Machine-learning estimates, not calculations

4H-silicon carbide, phosphorus-cobalt pair (P_Si–Co_i) | ML-predicted HSE06 hybrid DFT | association energy for neutral pair from neutral constituents (energy cost of separating the pair): 0.92 eV